Estimates from a network trained on simulations for known or invented materials:

With ML-r²SCAN+rVV10, we obtain for LaCuO3(01-12) grown on Sr3P4(010) (remark: this method failed a lab check) a work of separation of 3.30 J/m^2.
Calculations on Ta4N5(001) grown on PrH2(111) with ML-r²SCAN+rVV10 (remark: this method failed a lab check) yield a work of separation of 1.79 J/m^2.
With ML-r²SCAN+rVV10, we obtain for Zn(0001) grown on LaNi2(111) (remark: this method failed a lab check) a work of separation of 2.43 J/m^2.
With ML-r²SCAN+rVV10, we obtain for LaCd(111) grown on rhombohedral Sc2O3(0001) (remark: this method failed a lab check) a work of separation of 1.96 J/m^2.
With ML-r²SCAN+rVV10, we obtain for LaNi2(111) grown on RhSi(111) (remark: this method failed a lab check) a work of separation of 3.54 J/m^2.
Calculations on CdZnTe2(112) [zincblende (110)] grown on TiNiSn(110) with ML-r²SCAN+rVV10 (remark: this method failed a lab check) yield a work of separation of 1.96 J/m^2.
Calculations on Fe(100) grown on α-W(110), lattice match 2 with ML-r²SCAN+rVV10 (remark: this method failed a lab check) yield a work of separation of 4.86 J/m^2.
With ML-r²SCAN+rVV10, we obtain for Cmcm TiSi2(010) on Fm-3m Cu(111) (remark: this method failed a lab check) a work of separation of 3.21 J/m^2.
With ML-r²SCAN+rVV10, we obtain for Ta2Si(211) grown on CdTe(100) (remark: this method failed a lab check) a work of separation of 1.75 J/m^2.
Calculations on TiAlN2(001) [rock salt (100)] grown on Ba3As2O8(0001) with ML-r²SCAN+rVV10 (remark: this method failed a lab check) yield a work of separation of 0.74 J/m^2.
With ML-r²SCAN+rVV10, we obtain for P63/mcm Ti5Si3(10-10) on R3m Sb2TeSe2(0001) (remark: this method failed a lab check) a work of separation of 2.47 J/m^2.
Calculations on ScAl3(111) grown on rhombohedral BaTiO3(11-20) with ML-r²SCAN+rVV10 (remark: this method failed a lab check) yield a work of separation of 1.52 J/m^2.